ML-r²SCAN gives Y₂PtCd (P2₁/m) a universal anisotropy index of 1.47.